Calculated results with some random noise added

formula; space group; system; method; remark; result
wurtzite GaN; -; beryllium substituting for gallium next to a beryllium interstitial; approximate HSE06; -; binding energy for E_F pinned at mid-gap 2.21 eV
monoclinic HfO2; P21/c; vacancy on the O site beside substitutional In on the Hf sublattice; approximate HSE06; -; location of ε(-1/-2) above the valence band edge 5.38 eV
HfZrO4; Pc; Ti substituting for Hf immediately neighbouring substitutional Sc on the Hf site, an ordered alloy; approximate HSE06; -; transition level above valence band (-1/-2) 3.27 eV
α-quartz SiO2; -; Zr at a site normally held by Si with an extra O atom between lattice sites as its nearest neighbour; approximate HSE06; -; binding energy (positive if they attract) (Zr_Si(0) + O_i(0) → Zr_Si–O_i(0)) -0.03 eV
4H-SiC; -; N on C's site next to a vacancy of Si; approximate HSE06; "N_C–v_Si can rearrange into a lower defect; v_Si can rearrange into a lower defect"; fixed-charge binding energy (q = -2) 3.06 eV
AlN; P63mc; Na atom at an interstitial site, q = +1, wurtzite; approximate r2SCAN; r2SCAN's barrier changed by +0.40 eV from the smaller supercell to the larger, so it may not be converged in the cell's size; migration barrier (within the (0 0 1) plane) 1.63 eV